Machine-learning estimates, not calculations

ML-estimated r2SCAN+rVV10 gives the Pnma Ir2Si(001)/Pnma GdGaO3(100) interface (remark: this method failed a lab check: work of separation) a work of separation per unit area of 2.43 J/m².
ML-estimated r2SCAN+rVV10 predicts that the Fm-3m ScB12(100)/P6_3/mmc Nb2GaC(0001) interface has a work of separation per unit area of 4.83 J/m².
ML-estimated r2SCAN+rVV10 gives the P4_2/mnm TaO2(100)/Cmc2_1 Ag5SbS4(010) interface (remark: this method failed a lab check: work of separation) a work of separation per unit area of 0.61 J/m².